Surrogate-model predictions

Q: What does ML-predicted DFT-HSE06 give for the Li-Si pair (Li_i–Si_Al) in α-aluminium oxide?
A: The binding energy (Si_Al^-1 + Li_i^+1 → (Si_Al-Li_i)^0, positive if bound) is 1.47 eV.

Q: What does ML-predicted DFT-HSE06 give for the K-Co pair (K_i–Co_i) in diamond cubic elemental silicon (Fd-3m, cubic)?
A: The binding energy (neutral defects, positive if bound) is 0.2 eV.

Q: What does ML-estimated DFT-HSE06 give for the Zr-P pair (ZrHf–PHf) in baddeleyite-type hafnium dioxide?
A: The binding energy (P_Hf^-1 + Zr_Hf^0 → (P_Hf-Zr_Hf)^-1, positive if bound) is 0.05 eV.

Q: What does ML-estimated DFT-HSE06 give for Al on C's site next to Au on Si's site in 3C-SiC (F-43m)?
A: The binding energy (neutral defects, positive if bound) is 2.85 eV.

Task: estimate the ML-estimated DFT-HSE06 result for interstitial Cl next to interstitial vanadium (V, which isn't a vacancy) in wurtzite GaN (P63mc).
Answer: binding energy (Cl_i^+1 + vanadium_i^+1 → (Cl_i-vanadium_i)^+2, positive if bound) 0.86 eV

Q: What does ML-estimated DFT-HSE06 give for the Sb-Ge pair (SbSi–GeSi) in alpha-quartz silicon dioxide (P3221, trigonal)?
A: The binding energy (E_F at the VBM, positive if bound) is -0.01 eV.

Q: What does estimated DFT-HSE06 give for Ba on Zr's site next to Sc on Zr's site in monoclinic ZrO2 (P21/c)?
A: The binding energy (E_F at midgap, positive if bound) is -0.16 eV.

Task: estimate the ML-estimated DFT-HSE06 result for the Na-Ti pair (Na_i–Ti_Ga) in indium gallium zinc oxide (P2/m, monoclinic) (modeled as an ordered alloy).
Answer: binding energy (Ti_Ga^+1 + Na_i^+1 → (Ti_Ga-Na_i)^+2, positive if bound) -0.28 eV